# Approximate values from a learned model for known or invented materials

[ML-r2SCAN with spin–orbit coupling] ZnSrSbCl (space group R-3m): band gap Eg including spin-orbit coupling (r2SCAN) = 0.21 eV
[ML-r2SCAN with spin–orbit coupling] MgCs2I4 (space group I4/mmm): band gap Eg including spin-orbit coupling (r2SCAN) = 3.38 eV
[ML-r2SCAN with spin–orbit coupling] Ga4SrTe7 (space group P-3m1): band gap Eg including spin-orbit coupling (r2SCAN) = 0.20 eV
[ML-r2SCAN with spin–orbit coupling] Ac4O2Se3I2 (space group P-3m1): band gap Eg including spin-orbit coupling (r2SCAN) = 2.71 eV
[ML-r2SCAN with spin–orbit coupling] Ag3Mn12NaAs4H24N16 (space group P21/c): band gap Eg including spin-orbit coupling (r2SCAN) = 0.79 eV
[ML-r2SCAN with spin–orbit coupling] TaSr2N3 (space group C2/c): band gap Eg including spin-orbit coupling (r2SCAN) = 2.71 eV
[ML-r2SCAN with spin–orbit coupling] CrBa2O2N2 (space group I4/mmm): band gap Eg including spin-orbit coupling (r2SCAN) = 0.25 eV
[ML-r2SCAN with spin–orbit coupling] Na3Au(NO2)6 (space group R-3m): band gap Eg including spin-orbit coupling (r2SCAN) = 2.51 eV